Estimates for ideal, clean interfaces

crystal; functional; remark; result
AlTi₄N₃(0001) (P6₃/mmc)/ZnGa₂S₄(100) (I-4) interface; ML-estimated r2SCAN+rVV10; this method failed a lab check: work of separation; interface separation energy 2.6 J/m^2
P63/mmc ZrNi3(10-10) on P63/mmc MgMoN2(10-10); ML-estimated r2SCAN+rVV10; this method failed a lab check: work of separation; interface separation energy 2.3 J/m^2
RuAl(110)–YVO₄(100) interface; ML-estimated r2SCAN+rVV10; this method failed a lab check: a work of adhesion's change between two substrates; work of interfacial separation per unit area 1 J/m^2
Pmmn Cu3Sn(001) on P6/mmm LaCu2(0001); ML-estimated r2SCAN+rVV10; -; interface separation energy 2.3 J/m^2